| compound | symmetry | theory | sound velocity vT (shear mode) [km/s] |
|---|---|---|---|
| Ca4Pt3Ga | Pmm2 | ML-r²SCAN | 1.91 |
| V6CuRh | Pm-3 | ML-r²SCAN | 3.57 |
| DyPd3Si | P4mm | ML-r²SCAN | 2.20 |
| Ta2FeCoPt2Ru2 | P-4m2 | ML-r²SCAN | 2.65 |
| PrPtSn | P6_3mc | ML-r²SCAN | 1.86 |
| SrCa2GeI2 | C2 | ML-r2SCAN+rVV10 | 2.01 |
| CaLa2Y3Mg8Sc6 | R3m | ML-r²SCAN | 2.73 |
| Ca2Mg2Cu | C2/c | ML-r²SCAN | 2.38 |